TlGa₃Bi₂S₁₀ in P2₁/m, neutral sulfur vacancy defect, S-rich conditions by ML-HSE06+D3 -> defect formation energy 0.3 eV
ordered Mg₁.₄Zn₀.₆NiO₃ in P1, neutral oxygen vacancy defect, O-rich conditions by ML-r²SCAN -> defect formation energy 5.0 eV
Hf5Al3N in P63/mcm, neutral Al vacancy, Al-rich by ML-r²SCAN -> defect formation energy 2.8 eV
Zn₂CdTe₂Se in P1̄, neutral selenium vacancy defect, Se-rich conditions by ML-r2SCAN+rVV10 -> defect formation energy 3.3 eV
Na₆Si₂Se₇ in C2/c, neutral selenium vacancy defect, Se-rich conditions by ML-r2SCAN+rVV10 -> defect formation energy 2.3 eV
Ca₂MnPd₃As₄ in P4̄m2, neutral calcium vacancy defect, Ca-rich conditions by ML-r²SCAN -> defect formation energy 3.7 eV
B₅Ge₃N₄ in R3̄m, neutral nitrogen vacancy defect, N-rich conditions by ML-r²SCAN -> defect formation energy 6.7 eV
Li₂BiSbS₄ in R3̄m, neutral bismuth vacancy defect, Bi-rich conditions by ML-r2SCAN+rVV10 -> defect formation energy 2.3 eV
Mn2Pt5Cu in Cmmm, neutral Mn vacancy, Mn-rich by ML-r²SCAN -> defect formation energy 2.7 eV
YNiP in P6₃/mmc, neutral phosphorus vacancy defect, P-rich conditions by ML-r²SCAN -> defect formation energy 4.7 eV
Ca2CoSi in R3m, neutral Si vacancy, Si-rich by ML-r²SCAN -> defect formation energy 2.4 eV
Y₆LuSc₃Ir in R3m, neutral lutetium vacancy defect, Lu-rich conditions by ML-r²SCAN -> defect formation energy 1.8 eV